Surrogate-model predictions

When Ge on Al's site next to Si on N's site in wurtzite AlN (P63mc) is calculated with surrogate HSE06 hybrid DFT (remark: shallow levels aren't counted), the charge-state transition level (2+/+) referenced to the VBM is 1.47 eV.
When a Te–La defect pair (Te_O–La_Zr) in m-zirconium oxide is calculated with ML-predicted HSE06 hybrid DFT (remark: shallow levels aren't counted), the charge-state transition level (+/-) referenced to the VBM is 2.15 eV.
We ran estimated HSE06 hybrid DFT on a Na–Cr defect pair (Na_i–Cr_i) in monoclinic gallia (remark: shallow levels aren't counted) and found that its charge-state transition level (4+/3+) referenced to the VBM is 1.04 eV.
When a Ti–N defect pair (Ti_La–N_O) in A-lanthanum(III) oxide is calculated with ML-estimated HSE06 hybrid DFT (remark: shallow levels aren't counted), the charge-state transition level (5+/4+) referenced to the VBM is 1.61 eV.
When Fe on Hf's site next to In on Hf's site in monoclinic HfO2 (P21/c) is calculated with ML-predicted HSE06 hybrid DFT (remark: shallow levels aren't counted), the acceptor ionization energy (0/-) is 0.98 eV.
When Zr on Ga's site next to interstitial Mn in zinc-blende GaAs (F-43m) is calculated with estimated HSE06 hybrid DFT (remark: shallow levels aren't counted), the charge-state transition level (2+/+) referenced to the VBM is 0.57 eV.